Estimated by a model fitted to DFT

According to ML-estimated HSE, S incorporated on the C sublattice complexed with Pd incorporated on the C sublattice in 3C-SiC in F-43m, cubic has a binding energy of the complex (Pd$_{C}^{0}$ + S$_{C}^{2+}$ → (Pd$_{C}$-S$_{C}$)$^{2+}$, energy cost of separating the pair) of 0.08 eV.

According to ML-HSE, an O interstitial complexed with In incorporated on the Al sublattice in rhombohedral AlLaO$_3$ has a binding energy of the complex (In$_{Al}^{0}$ + O$_{i}^{2-}$ → (In$_{Al}$-O$_{i}$)$^{2-}$, energy cost of separating the pair) of 0.27 eV.